an ML model of the study of adsorption in HSE06+D4 (starting from r²SCAN's structures) predicts that the (11-20) facet of BiSbTeSe2 [P-6m2, #187] has a ΔE_Cl* (HSE06+D4) of -0.28 eV.